Surrogate-model predictions

We ran ML-estimated r2SCAN+rVV10 on Pm-3m SmRh(111) on F-43m AlSb(111)B (remark: this method failed a lab check: work of separation) and found that its ideal work of separation is 2.5 J m⁻².

We ran ML-estimated r2SCAN+rVV10 on YB2 (10-11) with a Ta2Ni (101) overlayer and found that its ideal work of separation is 4.1 J m⁻².

When Fm-3m Ca(111) on P-62m TaN(10-10) is calculated with ML-estimated r2SCAN+rVV10, the ideal work of separation is 2.9 J m⁻².

We ran ML-estimated r2SCAN+rVV10 on Sb (0001)/Zr-terminated 211 MAX-type Zr2SnC (0001) (remark: this method has passed no lab check, and failed one on pairs that react) and found that its ideal work of separation is 2.8 J m⁻².

We ran ML-estimated r2SCAN+rVV10 on CsF (100) with a Sr3Ti2O7 (001) overlayer and found that its ideal work of separation is 0.3 J m⁻².

When RuB2 (100) with a ZrNi3 (0001) overlayer is calculated with ML-estimated r2SCAN+rVV10, the ideal work of separation is 4.5 J m⁻².

We ran ML-estimated r2SCAN+rVV10 on Y2Si2O7 (010) with a Ti3AlN (110) overlayer (remark: this method failed a lab check: work of separation) and found that its ideal work of separation is 2.7 J m⁻².

When ScAlN2 (100) [wurtzite (11-20)] with a HoHg (110) overlayer is calculated with ML-estimated r2SCAN+rVV10 (remark: this method failed a lab check: work of separation), the ideal work of separation is 1.9 J m⁻².

We ran ML-estimated r2SCAN+rVV10 on CdCl2 (0001) with a LiZn (111) overlayer (remark: this method failed a lab check: work of separation) and found that its ideal work of separation is 0.4 J m⁻².

We ran ML-estimated r2SCAN+rVV10 on Cr3C2 (100) with a V3Ge (110) overlayer and found that its ideal work of separation is 6.2 J m⁻².

We ran ML-estimated r2SCAN+rVV10 on Co2B (110) with an Ag (110) overlayer and found that its ideal work of separation is 2.8 J m⁻².

We ran ML-estimated r2SCAN+rVV10 on R-3c Cr2O3(01-12) on C2/c BiO2(100) and found that its ideal work of separation is 0.8 J m⁻².

When PtGe (101) with a Co2MnGa (110) overlayer is calculated with ML-estimated r2SCAN+rVV10, the ideal work of separation is 3.2 J m⁻².

We ran ML-estimated r2SCAN+rVV10 on Na (100) with a NbC (100) overlayer and found that its ideal work of separation is 0.8 J m⁻².

When TiRu (100) with a ZrIr3 (100) overlayer is calculated with ML-estimated r2SCAN+rVV10, the ideal work of separation is 6.2 J m⁻².

We ran ML-estimated r2SCAN+rVV10 on P4/mmm CuAu(101) on Fm-3m YH2(111) and found that its ideal work of separation is 2.1 J m⁻².

When CaPdF6 (01-12) with a monoclinic MoO2 (100) overlayer is calculated with ML-estimated r2SCAN+rVV10 (remark: this method failed a lab check: work of separation), the ideal work of separation is 2.6 J m⁻².

We ran ML-estimated r2SCAN+rVV10 on GaF3 (0001) with a CaMg2Bi2 (0001) overlayer and found that its ideal work of separation is 2 J m⁻².

When Ca2SnO4 (010) with an InGaN2 (110) [wurtzite (10-10)] overlayer is calculated with ML-estimated r2SCAN+rVV10, the ideal work of separation is 1.6 J m⁻².

We ran ML-estimated r2SCAN+rVV10 on Nb2Se3 (10-1) with a ScPt (110) overlayer and found that its ideal work of separation is 1.4 J m⁻².

When Im-3 IrAs3(100) on Fm-3m MgO(100) is calculated with ML-estimated r2SCAN+rVV10, the ideal work of separation is 0.4 J m⁻².

When P-6m2 MoP(10-11) on Fm-3m K2SiF6(111) is calculated with ML-estimated r2SCAN+rVV10 (remark: this method failed a lab check: work of separation), the ideal work of separation is 0.3 J m⁻².

We ran ML-estimated r2SCAN+rVV10 on KAgO (110) with a CaGeN2 (110) overlayer and found that its ideal work of separation is 0.7 J m⁻².

We ran ML-estimated r2SCAN+rVV10 on Zr9S2 (001) with a MoP (10-10) overlayer and found that its ideal work of separation is 4 J m⁻².

We ran ML-estimated r2SCAN+rVV10 on Ga (010)/wolframite-type InTaO4 (010) (remark: this method failed a lab check: a work of adhesion's change between two substrates) and found that its ideal work of separation is 1.3 J m⁻².

When ZrS3 (001) with a ferroelectric orthorhombic ZrO2 (110) overlayer is calculated with ML-estimated r2SCAN+rVV10, the ideal work of separation is 0.6 J m⁻².

We ran ML-estimated r2SCAN+rVV10 on Fd-3m Bi2Ir2O7(100) on P-43m Cu3VS4(100) (remark: this method failed a lab check: work of separation) and found that its ideal work of separation is 1.1 J m⁻².

When La2TiO5 (001) with a KTbS2 (0001) overlayer is calculated with ML-estimated r2SCAN+rVV10, the ideal work of separation is 0.8 J m⁻².

We ran ML-estimated r2SCAN+rVV10 on VP (10-10) with a LaRh (010) overlayer and found that its ideal work of separation is 1.9 J m⁻².

When Rb2Te (111) with a bcc W (100) overlayer is calculated with ML-estimated r2SCAN+rVV10 (remark: this method failed a lab check: work of separation), the ideal work of separation is 0.8 J m⁻².

When K3P (10-10) with a Ba3P2O8 (0001) overlayer is calculated with ML-estimated r2SCAN+rVV10, the ideal work of separation is 0.8 J m⁻².

When Ti (0001) with a TiW (111) [bcc (111)] overlayer is calculated with ML-estimated r2SCAN+rVV10, the ideal work of separation is 5.1 J m⁻².